Task: estimate the ML model of a dielectric-dependent hybrid + SOC result for the PbTiO$_3$–Sr$_{0.5}$Pb$_{0.5}$Sn$_{0.5}$Ge$_{0.5}$O$_3$ heterointerface grown on SrTiO$_3$(001) (remark: this method failed a lab check).
Answer: CBO (Sr$_{0.5}$Pb$_{0.5}$Sn$_{0.5}$Ge$_{0.5}$O$_3$ relative to PbTiO$_3$) -0.51 eV

Task: estimate the ML model of a dielectric-dependent hybrid + SOC result for BiLuO3/Ba0.5Ca0.5Zr0.25Hf0.75O3 on BaSnO3(001) (remark: this method failed a lab check).
Answer: CBO (Ba$_{0.5}$Ca$_{0.5}$Zr$_{0.25}$Hf$_{0.75}$O$_3$ relative to BiLuO$_3$) 0.97 eV

Task: estimate the ML model of a dielectric-dependent hybrid + SOC result for the YScO$_3$–LaSc$_{0.75}$Ga$_{0.25}$O$_3$ heterointerface grown on KSbO$_3$(001) (remark: this method failed a lab check).
Answer: CBO (LaGa$_{0.25}$Sc$_{0.75}$O$_3$ relative to YScO$_3$) -0.21 eV

Task: estimate the ML model of a dielectric-dependent hybrid + SOC result for the KNbO$_3$–PbTiO$_3$ heterointerface grown on PbHfO$_3$(001) (remark: this method failed a lab check).
Answer: CBO (PbTiO$_3$ relative to KNbO$_3$) 0.29 eV

Task: estimate the ML model of a dielectric-dependent hybrid + SOC result for the LaIn$_{0.5}$Sc$_{0.5}$O$_3$–LaY$_{0.5}$Ga$_{0.5}$O$_3$ heterointerface grown on Ba$_{0.5}$Sr$_{0.5}$Zr$_{0.75}$Sn$_{0.25}$O$_3$(001) (remark: this method failed a lab check).
Answer: CBO (LaGa$_{0.5}$Y$_{0.5}$O$_3$ relative to LaSc$_{0.5}$In$_{0.5}$O$_3$) 0.25 eV

Q: What does an ML model of a dielectric-dependent hybrid + SOC give for the β-Ga$_{1.5}$In$_{0.5}$O$_3$–β-Ga$_{1.75}$Al$_{0.25}$O$_3$ heterointerface grown on β-Al$_{0.5}$In$_{0.25}$Ga$_{1.25}$O$_3$(010) (remark: this method failed a lab check)?
A: The CBO (β-Al$_{0.25}$Ga$_{1.75}$O$_3$ relative to β-In$_{0.5}$Ga$_{1.5}$O$_3$) is 0.70 eV.

Q: What does an ML model of a dielectric-dependent hybrid + SOC give for the β-Al$_{0.25}$In$_{0.25}$Ga$_{1.5}$O$_3$–β-Ga$_{1.5}$In$_{0.5}$O$_3$ heterointerface grown on β-Al$_{0.75}$Ga$_{1.25}$O$_3$(−201) (remark: this method failed a lab check)?
A: The CBO (β-In$_{0.5}$Ga$_{1.5}$O$_3$ relative to β-Al$_{0.25}$In$_{0.25}$Ga$_{1.5}$O$_3$) is -0.32 eV.

Q: What does an ML model of a dielectric-dependent hybrid + SOC give for the PbGe$_{0.75}$Ti$_{0.25}$O$_3$–Sr$_{0.5}$Pb$_{0.5}$Sn$_{0.75}$Ge$_{0.25}$O$_3$ heterointerface grown on La$_{0.5}$Bi$_{0.5}$AlO$_3$(001) (remark: this method failed a lab check)?
A: The CBO (Sr$_{0.5}$Pb$_{0.5}$Sn$_{0.75}$Ge$_{0.25}$O$_3$ relative to PbTi$_{0.25}$Ge$_{0.75}$O$_3$) is -0.05 eV.

Task: estimate the ML model of a dielectric-dependent hybrid + SOC result for the LaLuO$_3$–KTaO$_3$ heterointerface grown on KNbO$_3$(001) (remark: this method failed a lab check).
Answer: CBO (KTaO$_3$ relative to LaLuO$_3$) -3.26 eV

Task: estimate the ML model of a dielectric-dependent hybrid + SOC result for the KNbO$_3$–PbTiO$_3$ heterointerface grown on K$_{0.5}$Ag$_{0.5}$NbO$_3$(001) (remark: this method failed a lab check).
Answer: CBO (PbTiO$_3$ relative to KNbO$_3$) 0.52 eV

Task: estimate the ML model of a dielectric-dependent hybrid + SOC result for the Ca$_{0.5}$Sr$_{0.5}$SnO$_3$–Ba$_{0.5}$Sr$_{0.5}$Zr$_{0.25}$Hf$_{0.75}$O$_3$ heterointerface grown on K$_{0.5}$Ag$_{0.5}$NbO$_3$(001) (remark: this method failed a lab check).
Answer: CBO (Ba$_{0.5}$Sr$_{0.5}$Zr$_{0.25}$Hf$_{0.75}$O$_3$ relative to Sr$_{0.5}$Ca$_{0.5}$SnO$_3$) 1.40 eV

Task: estimate the ML model of a dielectric-dependent hybrid + SOC result for the Ag$_{0.5}$K$_{0.5}$TaO$_3$–AgNbO$_3$ heterointerface grown on SrTiO$_3$(001) (remark: this method failed a lab check).
Answer: CBO (AgNbO$_3$ relative to K$_{0.5}$Ag$_{0.5}$TaO$_3$) -0.73 eV

Q: What does an ML model of a dielectric-dependent hybrid + SOC give for the KNbO$_3$–BiGaO$_3$ heterointerface grown on NdGaO$_3$(001) (remark: this method failed a lab check)?
A: The CBO (BiGaO$_3$ relative to KNbO$_3$) is 1.23 eV.

Q: What does an ML model of a dielectric-dependent hybrid + SOC give for β-Al1.25In0.25Ga0.5O3/β-AlIn0.5Ga0.5O3 on β-Al0.75Ga1.25O3(001) (remark: this method failed a lab check)?
A: The CBO (β-AlIn$_{0.5}$Ga$_{0.5}$O$_3$ relative to β-Al$_{1.25}$In$_{0.25}$Ga$_{0.5}$O$_3$) is -0.59 eV.

Task: estimate the ML model of a dielectric-dependent hybrid + SOC result for the BiGaO$_3$–PbTiO$_3$ heterointerface grown on LaAl$_{0.75}$Sc$_{0.25}$O$_3$(001) (remark: this method failed a lab check).
Answer: CBO (PbTiO$_3$ relative to BiGaO$_3$) -0.67 eV

Task: estimate the ML model of a dielectric-dependent hybrid + SOC result for the β-Al$_{0.25}$In$_{0.5}$Ga$_{1.25}$O$_3$–β-Ga$_{1.25}$Al$_{0.75}$O$_3$ heterointerface grown on β-Ga$_2$O$_3$(010) (remark: this method failed a lab check).
Answer: CBO (β-Al$_{0.75}$Ga$_{1.25}$O$_3$ relative to β-Al$_{0.25}$In$_{0.5}$Ga$_{1.25}$O$_3$) 1.09 eV

Q: What does an ML model of a dielectric-dependent hybrid + SOC give for the SrTi$_{0.5}$Hf$_{0.5}$O$_3$–AgNbO$_3$ heterointerface grown on KTaO$_3$(001) (remark: this method failed a lab check)?
A: The CBO (AgNbO$_3$ relative to SrHf$_{0.5}$Ti$_{0.5}$O$_3$) is -1.51 eV.

Q: What does an ML model of a dielectric-dependent hybrid + SOC give for K0.5Na0.5Ta0.5Sb0.5O3/SrZr0.75Ti0.25O3 on SrSnO3(001) (remark: this method failed a lab check)?
A: The CBO (SrZr$_{0.75}$Ti$_{0.25}$O$_3$ relative to K$_{0.5}$Na$_{0.5}$Ta$_{0.5}$Sb$_{0.5}$O$_3$) is 0.15 eV.

Task: estimate the ML model of a dielectric-dependent hybrid + SOC result for the SrTiO$_3$–YLuO$_3$ heterointerface grown on KTa$_{0.5}$Sb$_{0.5}$O$_3$(001) (remark: this method failed a lab check).
Answer: CBO (YLuO$_3$ relative to SrTiO$_3$) 3.11 eV

Task: estimate the ML model of a dielectric-dependent hybrid + SOC result for the β-Ga$_{1.5}$Al$_{0.5}$O$_3$–β-Al$_{0.25}$In$_{0.25}$Ga$_{1.5}$O$_3$ heterointerface grown on β-Al$_{1.25}$In$_{0.5}$Ga$_{0.25}$O$_3$(−201) (remark: this method failed a lab check).
Answer: CBO (β-Al$_{0.25}$In$_{0.25}$Ga$_{1.5}$O$_3$ relative to β-Al$_{0.5}$Ga$_{1.5}$O$_3$) -0.19 eV

Task: estimate the ML model of a dielectric-dependent hybrid + SOC result for the β-Al$_{0.5}$In$_{0.25}$Ga$_{1.25}$O$_3$–β-In$_{0.25}$Al$_{0.75}$GaO$_3$ heterointerface grown on β-In$_{0.25}$Ga$_{1.75}$O$_3$(−201) (remark: this method failed a lab check).
Answer: CBO (β-Al$_{0.75}$In$_{0.25}$GaO$_3$ relative to β-Al$_{0.5}$In$_{0.25}$Ga$_{1.25}$O$_3$) 0.24 eV

Task: estimate the ML model of a dielectric-dependent hybrid + SOC result for the La$_{0.5}$Bi$_{0.5}$Sc$_{0.5}$Y$_{0.5}$O$_3$–PbZrO$_3$ heterointerface grown on KTaO$_3$(001) (remark: this method failed a lab check).
Answer: CBO (PbZrO$_3$ relative to La$_{0.5}$Bi$_{0.5}$Sc$_{0.5}$Y$_{0.5}$O$_3$) -0.89 eV

Task: estimate the ML model of a dielectric-dependent hybrid + SOC result for the β-Ga$_{1.75}$In$_{0.25}$O$_3$–β-Ga$_{1.25}$Al$_{0.75}$O$_3$ heterointerface grown on β-Al$_{1.5}$Ga$_{0.5}$O$_3$(001) (remark: this method failed a lab check).
Answer: CBO (β-Al$_{0.75}$Ga$_{1.25}$O$_3$ relative to β-In$_{0.25}$Ga$_{1.75}$O$_3$) 0.98 eV

Q: What does an ML model of a dielectric-dependent hybrid + SOC give for the KSb$_{0.25}$Nb$_{0.75}$O$_3$–SrSnO$_3$ heterointerface grown on LaInO$_3$(001) (remark: this method failed a lab check)?
A: The CBO (SrSnO$_3$ relative to KNb$_{0.75}$Sb$_{0.25}$O$_3$) is 0.55 eV.